Approximate values: calculated results with some random noise added.

Within the approximate PBE0 approximation, the binding energy E_b for (N(O)–Si(Hf))³⁺ from N(O)³⁺ + Si(Hf)⁰ (positive = bound) for the complex formed by a N dopant on an O site and a Si-on-Hf antisite defect (N(O)–Si(Hf)) in zircon-type HfSiO₄ takes the value about 4.3 eV.
Density functional theory with approximate r²SCAN puts the binding energy E_b for (Be(Ga)–F(O))¹⁺ from Be(Ga)⁰ + F(O)¹⁺ (positive = bound) for the complex formed by a Be dopant on a Ga site and a F dopant on an O site (Be(Ga)–F(O)) in monoclinic Ga₂O₃ at 0.72 eV.
According to approximate HSE06, the binding energy E_b for (C(O)–Mg(Si))²⁻ from C(O)⁰ + Mg(Si)²⁻ (positive = bound) for the complex formed by a C dopant on an O site and a Mg dopant on a Si site (C(O)–Mg(Si)) in α-quartz SiO₂ (P3₂21, no. 154) equals -0.27 eV.
Approximate r²SCAN binding energy E_b for (Al(C)–O(C))⁰ from Al(C)¹⁻ + O(C)¹⁺ (positive = bound) for the complex formed by Al on a lattice site and O on a lattice site (Al(C)–O(C)) in C (Fd3̄m, no. 227): 4.28 eV.
For Mg on Hf's site next to Si on Hf's site in HfZrO4 (Pc, an ordered alloy) (remark: the host may rearrange around Mg_Hf–Si_Hf(0)), approximate r²SCAN gives the binding energy E_b for (Mg(Hf)–Si(Hf))⁰ from Mg(Hf)¹⁻ + Si(Hf)¹⁺ (positive = bound) as about 1.7 eV.
